melt-quenched amorphous Ga38Ti4Te25Se33 was studied in ML-r2SCAN+rVV10 (remark: a learned potential made the glass), where its elastic modulus equals 34.6 GPa. amorphous Ag77Zn13Hf10 oxide was studied in ML-r2SCAN+rVV10 (remark: a learned potential made the glass), where its elastic modulus equals 67 GPa. melt-quenched amorphous Ge55Ga23Se22 was studied in ML-r2SCAN+rVV10 (remark: a learned potential made the glass), where its elastic modulus equals 72 GPa. melt-quenched amorphous Co55H33C12 (ρ = 1.921 g/cm³) was studied in ML-r2SCAN+rVV10 (remark: a learned potential made the glass), where its elastic modulus equals 140 GPa. Within ML-r2SCAN+rVV10, melt-quenched amorphous 31.6Bi2O3-52.6SiO2-15.8SnO2 (mol%) (remark: a learned potential made the glass) is found to have an elastic modulus of 61 GPa. Within ML-r2SCAN+rVV10, melt-quenched amorphous Sb27In9Te64 (remark: a learned potential made the glass) is found to have an elastic modulus of 21.5 GPa. melt-quenched amorphous 68.4BaO-31.6Al2O3 (mol%) was studied in ML-r2SCAN+rVV10 (remark: a learned potential made the glass), where its elastic modulus equals 58 GPa. melt-quenched amorphous Zr53H37N10 (ρ = 2.347 g/cm³) was studied in ML-r2SCAN+rVV10 (remark: a learned potential made the glass), where its elastic modulus equals 126 GPa. amorphous Si82Zr13B5 oxynitride with 45% N was studied in ML-r2SCAN+rVV10 (remark: a learned potential made the glass), where its elastic modulus equals 137 GPa. Within ML-r2SCAN+rVV10, melt-quenched amorphous O82Fe12Si6 (ρ = 2.995 g/cm³) (remark: a learned potential made the glass) is found to have an elastic modulus of 221 GPa. a-Si₂₈.₃Al₅.₃Ba₄.₁O₄₉.₉N₁₂.₅ was studied in ML-r2SCAN+rVV10 (remark: a learned potential made the glass), where its elastic modulus equals 88 GPa. melt-quenched amorphous 95La2O3-5Al2O3 (mol%) was studied in ML-r2SCAN+rVV10 (remark: a learned potential made the glass), where its elastic modulus equals 77 GPa. melt-quenched amorphous 50.4Ta2O5-45.1HfO2-4.5ZrO2 (mol%) was studied in ML-r2SCAN+rVV10 (remark: a learned potential made the glass), where its elastic modulus equals 105 GPa. Within ML-r2SCAN+rVV10, melt-quenched amorphous Si0.71La0.29O0.742N0.742 (remark: a learned potential made the glass) is found to have an elastic modulus of 117 GPa. Within ML-r2SCAN+rVV10, melt-quenched amorphous 79.1SnO2-9.9In2O3-11ZnO (mol%) (remark: a learned potential made the glass) is found to have an elastic modulus of 123 GPa. Within ML-r2SCAN+rVV10, melt-quenched amorphous 61In2O3-30.5SiO2-8.5Al2O3 (mol%) (remark: a learned potential made the glass) is found to have an elastic modulus of 102 GPa. Within ML-r2SCAN+rVV10, melt-quenched amorphous As34Ge33Se21Te12 (remark: a learned potential made the glass) is found to have an elastic modulus of 30.3 GPa. amorphous Si40Zn34Hf26 oxide was studied in ML-r2SCAN+rVV10 (remark: a learned potential made the glass), where its elastic modulus equals 91 GPa. Within ML-r2SCAN+rVV10, melt-quenched amorphous 28.6La2O3-49.4TiO2-20.8TeO2-1.3Ta2O5 (mol%) (remark: a learned potential made the glass) is found to have an elastic modulus of 80 GPa. Within ML-r2SCAN+rVV10, a-Si5Sn95 (remark: a learned potential made the glass) is found to have an elastic modulus of 46.7 GPa. amorphous Ge38As4Te42S16 was studied in ML-r2SCAN+rVV10 (remark: a learned potential made the glass), where its elastic modulus equals 24.4 GPa. Within ML-r2SCAN, a-Fe71B20Co6C3 (remark: a learned potential made the glass; the modulus is about 15% above a fully relaxed glass's) is found to have an elastic modulus of 182 GPa. Within ML-r2SCAN+rVV10, melt-quenched amorphous 77.9SnO2-19.5ZrO2-2.6In2O3 (mol%) (remark: a learned potential made the glass) is found to have an elastic modulus of 129 GPa. Within ML-r2SCAN+rVV10, amorphous Zn42Y33W13Ga12 oxide (remark: a learned potential made the glass) is found to have an elastic modulus of 92 GPa.